ML estimates for materials that may not exist (not first-principles results).

| Compound | Symmetry | Method | Hole effective mass [m0] |
|---|---|---|---|
| MnHgO3 | P21/m | ML-r2SCAN+U | 2.88 |
| VPNCl$_5$ | P$\bar{1}$ | ML-r2SCAN+rVV10 | 17.8 |
| NaPaV$_2$O$_8$ | P$\bar{3}$m1 | ML-r2SCAN meta-GGA | 2.79 |
| K$_2$ZnPo$_2$ | Ibam | ML-r2SCAN meta-GGA | 1.47 |